Output of a DFT surrogate.

Calculations on Zr2CoGe (P21/m) with ML-r²SCAN yield an interband ε2 (3 eV) of 14.
Calculations on a neutral O vacancy in SrSiO3 (C2/c) (O-rich) with ML-r²SCAN yield a unrelaxed formation energy of 6 eV.
With ML-r2SCAN + spin-orbit coupling, we obtain for orthorhombic CdCu2SiSe4 (I222, orthorhombic) a conduction spin splitting coefficient α of 0.077 eV Å.
Calculations on triclinic Mn36H26Ca2F4N8 (P-1, triclinic) with ML-r2SCAN+rVV10 yield a cohesive energy of 3.5 eV/atom.
Calculations on Sc8Hf (I4/mmm) with ML-r²SCAN yield an interband ε2 (2 eV) of 13.
Calculations on hexagonal Ba3In (P63/mmc, hexagonal) with ML-r²SCAN yield an interband ε2 (3 eV) of 7.3.
With ML-r2SCAN+rVV10, we obtain for monoclinic C8H17ClN2 (P21, monoclinic) a distance to the next conduction band of 0.1 eV.
With ML-r2SCAN+rVV10, we obtain for monoclinic Cs16Ce3Gd9S34 (P2, monoclinic) a distance to the next valence band of its spin of 0.01 eV.
Calculations on cubic TiCuBe4 (F-43m, cubic) with ML-r²SCAN yield a largest atomic moment of 0.5 μB.
With ML-r²SCAN, we obtain for hexagonal ZrSc2Fe5 (P63mc, hexagonal) a largest atomic moment of 2.6 μB.
Calculations on C7H13N3S5 (P21) with ML-r2SCAN+rVV10 yield a distance to the next conduction band of 0.0 eV.
Calculations on monoclinic MgZn2As2 (P21/m, monoclinic) with ML-r²SCAN yield an ionic permittivity of 18.
With ML-r2SCAN+U, we obtain for rhombohedral BaGe2(ScO4)2 (R-3, rhombohedral) a vibrational free energy (298 K) of 41 meV/atom.
With ML-r²SCAN, we obtain for the neutral lithium vacancy in monoclinic LiMgGaTe3 (Cm, monoclinic) a change of the net moment by a vacancy of 0.23 μB.
Calculations on zinc-site copper in tetragonal Zn3MgTe4 (I-42m, tetragonal) with ML-HSE06 (remark: further charges may be stable) yield a transition level below conduction band (0/-1) of 2.1 eV.
With ML-r2SCAN + spin-orbit coupling, we obtain for monoclinic Ca6Bi3As (P21/c, monoclinic) a r2SCAN gap with the coupling of 0.7 eV.
Calculations on monoclinic Na2ZrS3 (C2/m, monoclinic) with ML-HSE06 yield a birefringence of 0.34.
Calculations on tetragonal NaBSe2 (I-42d, tetragonal) (absolute temperature 300 K) with ML-r²SCAN yield a heat capacity weighted anharmonic linewidth percent of frequency of 4.2.
Calculations on tetragonal BeGa2GeN4 (I-42m, tetragonal) with ML-GW (G₀W₀@HSE06) yield a predicted least direct gap with spin-orbit coupling of 4.3 eV.
Calculations on triclinic Sr3CuTi2O8 (P-1, triclinic) with ML-r2SCAN+U yield a largest spin moment within a sphere of 0.7 μB.
Calculations on V3Fe9Ag8Ru4 (Cm) with ML-r²SCAN yield a reflectance (650 nm) of 62 %.
Calculations on amorphous La0.93Zr0.07Ox with ML-r2SCAN with HSE06's shift (remark: a learned potential made the glass; this method failed a lab check) yield a refractive index at 633 nm of 2.09.
Calculations on Ba2Ag5Te7S3 (F-43m) with ML-r²SCAN yield an interband ε2 (2 eV) of 5.6.
With ML-r2SCAN+rVV10, we obtain for AlGeTe3 (P-31m) (at 300 K) a frequency below which heat is carried (50%) of 36 cm-1.
With ML-r²SCAN, we obtain for Y6PtRu2 (Immm) a spin polarisation of current of 0 %.
With ML-r²SCAN, we obtain for CaCu3Ba4O12 (Im-3) a magnetisation of 0.06 T.
Calculations on SrGa2In9 (P6/mmm) with ML-r²SCAN yield an elastic constant (C11) of 47 GPa.
Calculations on an Al0.5625Ga0.4375As0.6875Sb0.3125/In0.125Al0.5Ga0.375As heterostructure, (001) orientation, at the in-plane lattice constant of AlAs0.625P0.375 with ML-HSE06 + spin-orbit coupling yield a predicted first layer's gap of 1.2 eV.
With ML-r²SCAN, we obtain for the (101) surface plane of tetragonal Zr3P (I-42m, tetragonal) a tensile surface stress averaged over directions of 1.9 N/m.
With ML-r²SCAN, we obtain for cubic Ni2ScZn (Fm-3m, cubic) a Debye temperature of the mean phonon frequency of 332 K.
With ML-r²SCAN, we obtain for orthorhombic BaSc (Pbam, orthorhombic) a unscreened plasma energy of free electrons of 1.8 eV.
With ML-r²SCAN, we obtain for monoclinic Ce3MoN6 (P2/m, monoclinic) a distance to the next conduction band of 0.0 eV.